Estimates, from a fitted model

For each compound: ML-estimated Debye temperature [K]; ML-estimated bulk modulus [gigapascals]; ML-estimated thermal conductivity [W/mK]; ML-estimated elastic modulus E [GPa]; ML-estimated highest Γ-point phonon frequency [cm^-1]
EuPPd [Pnma]: 242 80 7.4 103 257
Ta₅P₂Al: 338 225 12 283 467
Nd₄MgCo: 182 43.5 0.76 46.4 195
Cr15P2S15 [Pm-3m]: 372 90 2.5 109 393
Sr2TiAlBO7: 539 121 2.5 170 1166
AgO₂: 308 79 14 86 725
Sn₅Pd: 213 67 23 71 158
Ni₀.₂Ga₀.₈ [Fm3̄m, #225]: 324 88 33 123 272
SrSi₂Ni₂: 360 75 24 127 345
Ni₀.₄Co₁.₆Ge [Pnma, #62]: 397 187 11 206 320
LuCu₄Pb: 246 101 26 114 232
Ca₃Pt₄Ge₄: 252 109 13 107 265
BaGa₂Br₅: 150 17.6 0.58 23.5 257
HfTe: 279 107 5.0 158 178
Hf₀.₉Co₀.₁Os₂: 318 299 10 320 281
Cr3P7: 696 162 11 305 510
YB₂Rh₂C: 388 210 24 160 1212
ErMnNi₂: 254 109 20 106 252
PdAlFe2 [Fm-3m]: 356 152 33 154 297
LaNbMg [Im3̄m, #229]: 221 56 7.3 65 265
EuCd₂Pt₂: 178 89 33 80 174
Y₃Zr₆Al₂Ge₃Pt₃: 317 122 6.4 168 305
CePd₃Ge: 219 105 4.8 107 242
Fe₂BiO₄F: 369 106 2.9 123 762
La₇Ga₄Pb: 195 48.7 0.9 64 170
MgPd5As: 291 140 41 151 263
P2PdSeO6: 276 26.7 6.6 41.6 1120
LuPPt: 250 147 13 151 298
PdGe₂: 257 118 25 99 221
Na₂NiAsO₄F: 420 71 2.6 85 946
Gd₀.₆Nd₂.₄InN: 267 78 12 122 318
LaLu₁₃: 177 46.3 12 68 142